Estimated by a model fitted to DFT

With ML-estimated DFT-HSE06, we obtain for a defect pair of an interstitial carbon atom and an interstitial cobalt atom in baddeleyite-type hafnia an association energy (C_i^{+} + Co_i^{+} ⇌ (C_i-Co_i)^{2+}, positive if bound) of 0.37 eV.

With estimated DFT-HSE06, we obtain for a defect pair of gallium on the arsenic site and a niobium atom occupying a gallium lattice site in zinc-blende gallium arsenide an association energy (Ga_As^{2-} + Nb_Ga^{+} ⇌ (Ga_As-Nb_Ga)^{-}, positive if bound) of 1.19 eV.

Calculations on a defect pair of an iron atom occupying a gallium lattice site and an yttrium atom occupying a gallium lattice site in hexagonal gallium nitride with ML-DFT-HSE06 yield an association energy (Fe_Ga^{0} + Y_Ga^{0} ⇌ (Fe_Ga-Y_Ga)^{0}, positive if bound) of 0.07 eV.

With ML-predicted DFT-HSE06, we obtain for a defect pair of a chlorine atom occupying an oxygen lattice site and an interstitial carbon atom in monoclinic zirconium dioxide an association energy (Cl_O^{+} + C_i^{0} ⇌ (Cl_O-C_i)^{+}, positive if bound) of 0.28 eV.

Calculations on a defect pair of a chlorine atom occupying a carbon lattice site and a rhenium atom occupying a carbon lattice site in 4H-silicon carbide [No. 186] with ML-predicted DFT-HSE06 yield an association energy (Cl_C^{2+} + Re_C^{+} ⇌ (Cl_C-Re_C)^{3+}, positive if bound) of -0.13 eV.

With ML-DFT-HSE06, we obtain for a defect pair of a vacant silicon site and an interstitial chromium atom in quartz (silica) [No. 154] an association energy (Va_Si^{3-} + Cr_i^{0} ⇌ (Va_Si-Cr_i)^{3-}, positive if bound) of 4.53 eV.

With ML-predicted DFT-HSE06, we obtain for a defect pair of substitutional phosphorus and substitutional sulfur in diamond-cubic germanium [No. 227] an association energy (P_Ge^{+} + S_Ge^{0} ⇌ (P_Ge-S_Ge)^{+}, positive if bound) of 0.92 eV.

With ML-estimated DFT-HSE06, we obtain for a defect pair of an interstitial potassium atom and an interstitial nickel atom in c-silicon an association energy (K_i^{+} + Ni_i^{0} ⇌ (K_i-Ni_i)^{+}, positive if bound) of 0.04 eV.

Calculations on a defect pair of a beryllium atom occupying an aluminum lattice site and a phosphorus atom occupying an aluminum lattice site in corundum (aluminum oxide) with ML-DFT-HSE06 yield an association energy (neutral defects, positive if bound) of 4.12 eV.

With surrogate DFT-HSE06, we obtain for a defect pair of a magnesium atom occupying an indium lattice site and a selenium atom occupying an oxygen lattice site in bixbyite indium(III) oxide an association energy (neutral defects, positive if bound) of 1.11 eV.

With estimated DFT-HSE06, we obtain for a defect pair of substitutional beryllium and an interstitial beryllium atom in cubic diamond (carbon) an association energy (Be_C^{0} + Be_i^{+} ⇌ (Be_C-Be_i)^{+}, positive if bound) of 3.06 eV.

With estimated DFT-HSE06, we obtain for a defect pair of a tin atom occupying a calcium lattice site and an interstitial sodium atom in cubic calcium fluoride an association energy (Sn_Ca^{2-} + Na_i^{+} ⇌ (Sn_Ca-Na_i)^{-}, positive if bound) of 1.58 eV.

Calculations on P on N's site next to Ti on Al's site in wurtzite AlN [P63mc] with ML-predicted DFT-HSE06 yield an association energy (P_N^{+} + Ti_Al^{+} ⇌ (P_N-Ti_Al)^{2+}, positive if bound) of -0.34 eV.

Calculations on a defect pair of a gallium atom occupying a germanium lattice site and an iodine atom occupying an oxygen lattice site in argutite (germania) with ML-predicted DFT-HSE06 yield an association energy (Ga_Ge^{-} + I_O^{2+} ⇌ (Ga_Ge-I_O)^{+}, positive if bound) of 1.25 eV.

With estimated DFT-HSE06, we obtain for a defect pair of a niobium atom occupying a tin lattice site and a zirconium atom occupying a tin lattice site in rutile tin dioxide an association energy (Nb_Sn^{+} + Zr_Sn^{0} ⇌ (Nb_Sn-Zr_Sn)^{+}, positive if bound) of 0.17 eV.

Calculations on a defect pair of a rhenium atom occupying a tungsten lattice site and an antimony atom occupying a tungsten lattice site in 2H-tungsten diselenide [No. 194] with ML-DFT-HSE06 yield an association energy (Fermi level at the conduction band minimum, positive if bound) of -0.06 eV.

With ML-predicted DFT-HSE06, we obtain for a defect pair of an iron atom occupying a zinc lattice site and a tungsten atom occupying an indium lattice site in monoclinic InGaZnO4 (IGZO) [No. 10] (atomically ordered alloy) an association energy (Fe_Zn^{0} + W_In^{2+} ⇌ (Fe_Zn-W_In)^{2+}, positive if bound) of 0.14 eV.

Calculations on a defect pair of a calcium atom occupying a hafnium lattice site and a vacant oxygen site in monoclinic ordered Hf0.5Zr0.5O2 [No. 7] (atomically ordered alloy) with estimated DFT-HSE06 yield an association energy (Fermi level at the host's own trapped hole's level, positive if bound) of 0.92 eV.

Calculations on a defect pair of a carbon atom occupying an oxygen lattice site and an interstitial fluorine atom in C-type yttria with surrogate DFT-HSE06 yield an association energy (C_O^{2+} + F_i^{-} ⇌ (C_O-F_i)^{+}, positive if bound) of 2.08 eV.

With ML-estimated DFT-HSE06, we obtain for a defect pair of a vacant oxygen site and an interstitial lithium atom in beta-gallium(III) oxide an association energy (Fermi level at the conduction band minimum, positive if bound) of 0.17 eV.

Calculations on a defect pair of an aluminum atom occupying a silicon lattice site and an interstitial oxygen atom in beta-silicon nitride with ML-estimated DFT-HSE06 yield an association energy (Al_Si^{0} + O_i^{+} ⇌ (Al_Si-O_i)^{+}, positive if bound) of 0.81 eV.

Calculations on a defect pair of a copper atom occupying a zirconium lattice site and an interstitial chromium atom in tetragonal ZrSiO4 (zirconium silicate) [No. 141] with surrogate DFT-HSE06 yield an association energy (neutral defects, positive if bound) of 8.31 eV.

Calculations on O on N's site next to a vacancy of O in Si2N2O [Cmc21] with ML-predicted DFT-HSE06 yield an association energy (O_N^{+} + Va_O^{0} ⇌ (O_N-Va_O)^{+}, positive if bound) of 0.31 eV.

Calculations on a defect pair of a germanium atom occupying a silicon lattice site and silicon on the hafnium site in hafnon (hafnium silicate) with ML-DFT-HSE06 yield an association energy (Ge_Si^{2-} + Si_Hf^{2-} ⇌ (Ge_Si-Si_Hf)^{4-}, positive if bound) of -0.32 eV.

Calculations on interstitial Cu next to interstitial H in α-SnO [P4/nmm] with ML-predicted DFT-HSE06 yield an association energy (neutral defects, positive if bound) of -0.04 eV.